Rough figures, taken from calculations and perturbed at random.

When the gold–vacancy pair moving on the titanium sublattice in rock salt titanium nitride is treated with approximate r²SCAN, the migration energy (E$_{m}$) for three-dimensional transport is about 4.30 eV.
Within approximate r²SCAN, the binding energy of the solute-vacancy pair (positive when bound) for the molybdenum–vacancy pair moving on the tungsten sublattice in bcc tungsten comes to about 0.0 eV.
We report the approximate r²SCAN metastable (0/-1) thermodynamic transition level above the valence band edge for Nb on Hf's site next to Sn on Hf's site in monoclinic HfO2 (P21/c) as about 3.5 eV.
For Si$_{0.5}$Ge$_{0.5}$ on (111) Si with Al substitution for either Ge or Si at the interface (areal density 0.65 × 10¹⁴ cm⁻²) (remark: the alloy is an ordered stand-in), the energy to transfer the dopant from the Si$_{0.5}$Ge$_{0.5}$ interior to the interface expected from approximate r²SCAN is about 0.0 eV.
We report the approximate HSE metastable (-1/-2) thermodynamic transition level below the conduction band edge for a pair made of an interstitial hydrogen atom and an interstitial hydrogen atom in cuprite cuprous oxide (remark: the host may rearrange around H_i–H_i(-2)) as about 0.31 eV.
[approximate HSE] The (+3/0) thermodynamic transition level above the valence band edge for a pair made of a niobium dopant on a hafnium site and a nitrogen dopant on an oxygen site in monoclinic hafnium oxide is about 2.0 eV.
Entry for a pair made of a magnesium dopant on a gallium site and an indium dopant on a gallium site in cubic gallium arsenide: approximate HSE E$_{b}$ for neutral defects (energy cost of separating the pair) = about 0.11 eV.
Evaluating the CBM of AlN relative to GaN for the junction between the AlN layer and the underlying (0001)-oriented GaN with approximate HSE gives about 1.36 eV.
For the activation barrier for 3D migration (upper bound) for beryllium hopping between interstitial positions in tetragonal tin monoxide (charge state +2), the approximate r²SCAN value is 2.19 eV.
Approximate r²SCAN E$_{b}$ for N$_{\mathrm{O}}^{•}$ + N$_{\mathrm{O}}^{••}$ ⇌ (N$_{\mathrm{O}}$–N$_{\mathrm{O}}$)$^{•••}$ (energy cost of separating the pair) for N on O's site next to N on O's site in monoclinic ZrO2 (P21/c): 3.9 eV.
For reference, the approximate HSE (+1/0) thermodynamic transition level above the valence band edge for a vacancy of Ga next to interstitial H in wurtzite GaN (P63mc) is about 0.90 eV.
Property: energy of the highest-lying transition state in which the impurity atom moves; system: In migration by the vacancy mechanism in HfO2 (Pca21, polar orthorhombic, on Hf's site, paired with a vacancy of Hf, charge -5) (remark: The guest and the vacancy have formal charges of one sign, so they may repel, and be kept together only by the definition; The r2SCAN search in 96 sites also met a path whose top is at only about 2.2 eV); approximate r²SCAN value: about 2.9 eV.
We report the approximate HSE06 + spin-orbit coupling CBM of InAs$_{0.8125}$P$_{0.1875}$ relative to InAs for the InAs/InP$_{0.1875}$As$_{0.8125}$ heterojunction on a (001) InAs$_{0.8125}$P$_{0.1875}$ substrate as about 0.2 eV.
